Estimates, from a fitted model

# ML-estimated formation enthalpy [eV per atom]; ML-estimated coefficient of thermal conductivity [W/m·K]; ML-estimated hardness [GPa]; ML-estimated modulus of compression [GPa]
NiH6SeO7 is -1.03 1.90 1.76 37
iodine trifluoride (IF3) is -1.33 1.14 1.65 13
Sc0.64La0.36B5.86 is -0.51 75 28.8 180
N2V is -0.56 33.6 20.4 290
Cs2GeSe3 (P-1) is -1.06 0.61 0.96 14
CaCd2 is -0.32 34.2 2.05 41
LaTc2 is -0.01 10.4 3.94 120
K3TbF6 is -3.56 2.00 1.15 35
Na8GeS6 is -1.21 1.60 1.47 30
Gd2O6W is -3.23 2.66 6.4 140
PrLuMo3Pb15O27 is -1.69 0.91 2.84 45
TmNbO3 is -3.33 4.27 11.9 180
Ti2N2O is -2.05 7.7 12.1 200
Cs3GaO3 is -1.82 0.85 2.03 35
Ti5Cl11 is -1.81 3.30 1.83 19
In1.9Fe0.1O3 is -1.87 7.5 8.4 180